Please note that all values here are machine-learned estimates of the indicated method's results, not actual calculations or measurements. Some random noise has been added.

The ML-predicted r2SCAN relaxed work of adhesion for Al(001) on C49-type HfSi2(111) with 0.30 ML of Cl between them (remark: not checked against measurements) is 0.6 J/m2.
ML-predicted r2SCAN+rVV10 predicts the work of adhesion (energy per area to part the interface into relaxed surfaces, leaving the impurity where the energy is lower) for the interface between Tl(0001) and TaSi2(10-11) (C40 structure) containing Mg at 12.9 atoms per nm² (remark: this method has passed no lab check, and failed one on pairs that react) to be 1.29 J/m2.
Based on ML-predicted HSE06, the interstitial detachment energy (cost of moving the added interstitial far from the cluster, all species neutral) for the defect in Si (Fd-3m) made by adding one Sc atom in an interstitial position to a cluster of four Se substituted next to a vacancy is estimated at 1.4 eV.
The short answer is that the ML-predicted r2SCAN segregation energy per dopant atom for one Au atom in an interstitial position in the interfacial region of TaSi2/Ge(110) (remark: an idealized interface) is -1.9 eV.
Note that the ML-predicted r2SCAN segregation energy (final minus initial energy as the dopant leaves the semiconductor interior for the best interface site) for the Co interstitial at the interface of Si3Ge(001) with an overlayer of amorphous HfO2 (remark: an idealized interface; a learned potential made the glass) is -0.8 eV.
The ML-predicted HSE06 functional places the pairing energy (isolated neutral defects minus neutral pair, positive if bound) for a complex of a single S vacancy and Br at a site normally held by S at nearest-neighbour separation in monolayer MoS2 at about 1.6 eV.
The ML-predicted r2SCAN functional places the segregation energy per atom (most stable interface position minus a position inside the semiconductor) for a single H interstitial at the junction of La and Si(111) (remark: an idealized interface) at -2.3 eV.
At the ML-predicted HSE06 level, the binding energy (separated minus paired, all defects neutral) for a single Zr interstitial adjacent to one Pd atom in place of a host N atom in orthorhombic Si2N2O is 2.73 eV.
For reference, the ML-predicted HSE06 pair binding strength (energy by which the neutral pair lies below its separate neutral constituents) for SiGe, ordered as zinc blende (the real alloy is random) containing the V_Si defect and Ag substituting for Si as nearest neighbours is 1.8 eV.
In this work, the segregation energy (best interface site versus semiconductor bulk, negative values favour pile-up) for an interstitial Fe atom sitting between the Hf3Si2 (U3Si2 type) film and the Si(111) surface (remark: an idealized interface) at the ML-predicted r2SCAN level is -2.7 eV.
ML-predicted r2SCAN energy of segregation (dopant at the optimal interface site minus dopant in the semiconductor) for Sc at an interstitial site located at the SiGe(110)/VGe2 (CrSi2 type) boundary (remark: an idealized interface): -3.20 eV.
For an interface holding Ti at 0.91 monolayer coverage between Pd(111) and BeAl2O4(100) (olivine structure) (remark: this method failed a lab check: a work of adhesion's change between two substrates), the ML-predicted r2SCAN+rVV10 impurity-modified work of separation is 3.2 J/m2.
The ML-predicted r2SCAN data give the segregation energy (minimum dopant energy over interface sites minus its energy within the semiconductor) for one Zn atom in an interstitial position at the interface of Sr5Ge3 (relaxed from COD 8101451) on SiGe(001) (remark: an idealized interface) as -1.96 eV.
Within the ML-predicted r2SCAN+rVV10 approximation, the relaxed separation work (lower of the values for leaving the impurity on the film or on the substrate) for the Ag(111)/N-ended Ta2N(-12-11) (ε-Fe2N structure) junction incorporating O at a coverage of 3/4 ML (remark: this method has passed no lab check, and failed one on pairs that react) takes the value 0.5 J/m².
